formula & method & remark & work of separation with slabs frozen at the interface geometry [J/m^2] \\
\hline
AlLu on amorphous HfO2 & ML-r²SCAN & a learned potential made the glass & 3.3 \\
a-Al$_2$O$_3$ with a SbPt metal gate, with 4.5 interfacial O atoms per nm² & ML-r²SCAN & a learned potential made the glass & 1.8 \\
a-ZrO$_2$ with a Mn$_3$Hf metal gate & ML-r²SCAN & a learned potential made the glass & 3.7 \\
a-Al$_2$O$_3$ with a crystalline MoTa metal gate & ML-r²SCAN & a learned potential made the glass & 2.7 \\